Machine-learning estimates, not calculations

nickel disilicide (110) on titanium dioxide (110) [P4_2/mnm]; ML-estimated r²SCAN+rVV10 (remark: this method failed a lab check: work of separation); work of separation 0.77 J/m²
lithium telluride (111) on CaGeN2(001); ML-estimated r²SCAN+rVV10; work of separation 0.82 J/m²
Fm-3m TaC(100) on Fm-3m KCl(100); ML-estimated r²SCAN+rVV10 (remark: this method failed a lab check: work of separation); work of separation 0.47 J/m²
copper disulfide (110) on tetragonal barium titanate (210); ML-estimated r²SCAN+rVV10 (remark: this method failed a lab check: work of separation); work of separation 0.83 J/m²
silver gallium selenide (101) on barium magnesium niobate (10-12); ML-estimated r²SCAN+rVV10; work of separation 1.01 J/m²
technetium(10-10) on RuAl2(111); ML-estimated r²SCAN+rVV10 (remark: this method failed a lab check: work of separation); work of separation 3.96 J/m²
Pm(0001) on hafnium monosilicide (001); ML-estimated r²SCAN+rVV10; work of separation 2.48 J/m²
ScPt3(100) on gold(100); ML-estimated r²SCAN+rVV10; work of separation 3.92 J/m²